Neural-network predictions for possibly hypothetical materials (not first-principles results)

Calculations on C6H7AsN4 (P-1) with ML-r2SCAN+rVV10 yield a distance to the next valence band of 0.031 eV.

Calculations on Ga7Si8AsO28 (P1) with ML-r2SCAN yield a distance to the next valence band of 1.133 eV.

Calculations on Zr2HfLi6N6 (P-31m) with ML-r2SCAN yield a distance to the next valence band of 0.004 eV.

With ML-r2SCAN+rVV10, we obtain for Hg3K2Te4 (C2/c) a distance to the next valence band of 0.029 eV.

Calculations on HgCs2Ge3O8 (P212121) with ML-r2SCAN+rVV10 yield a distance to the next valence band of 0.000 eV.

Calculations on TiSeO3F (P21/m) with ML-r2SCAN yield a distance to the next valence band of 0.007 eV.

Calculations on FrSiF5 (Imm2) with ML-r2SCAN yield a distance to the next valence band of 0.091 eV.

With ML-r2SCAN, we obtain for CaHg2Cs3F9 (P1) a distance to the next valence band of 0.013 eV.

With ML-r2SCAN, we obtain for SnCu2ZrGd6S14 (P-1) a distance to the next valence band of 0.023 eV.

With ML-r2SCAN, we obtain for WBa3Se5Br2 (Cmcm) a distance to the next valence band of 0.036 eV.

Calculations on TaAlNi2O6 (P21/c) with ML-r2SCAN yield a distance to the next valence band of 0.001 eV.

Calculations on Cs2BrF7 (C2/c) with ML-r2SCAN yield a distance to the next valence band of 0.003 eV.